Task: estimate the ML-DFT (r2SCAN) result for ScNi2Pt3 (Imm2).
Answer: least unscreened plasma energy over polarisations 3.3 eV

Q: What does ML-DFT (r2SCAN) give for Y3Zn6Ir2Au4 (Aem2)?
A: The least unscreened plasma energy over polarisations is 3.0 eV.